Estimated by a model fitted to DFT

ML-r2SCAN+rVV10 predicts that P63/mmc TaS2(0001) on I-42d CuAlTe2(110) (remark: this method failed a lab check: work of separation) has a work of interfacial separation of 0.25 J/m².

ML-r2SCAN+rVV10 gives Hf (10-11)/Mo (111) a work of interfacial separation of 4.31 J/m².

ML-r2SCAN+rVV10 predicts that RuP$_2$ (010)/NiCl$_2$ (0001) has a work of interfacial separation of 0.31 J/m².

ML-r2SCAN+rVV10 gives Os (10-11)/NbAs (103) a work of interfacial separation of 3.85 J/m².

ML-r2SCAN+rVV10 predicts that Nb$_3$Au (110)/AlInAs$_2$ (112) [zincblende (110)] (remark: this method failed a lab check: work of separation) has a work of interfacial separation of 2.87 J/m².

ML-r2SCAN+rVV10 predicts that CoAl (110)/SrN$_2$O$_6$ (110) (remark: this method failed a lab check: work of separation) has a work of interfacial separation of 0.94 J/m².

ML-r2SCAN+rVV10 gives CoSi$_2$ (110)/LuIr$_2$ (111) a work of interfacial separation of 4.31 J/m².

ML-r2SCAN+rVV10 predicts that TaNi$_3$ (010)/GdVO$_4$ (110) (remark: this method failed a lab check: work of separation) has a work of interfacial separation of 1.82 J/m².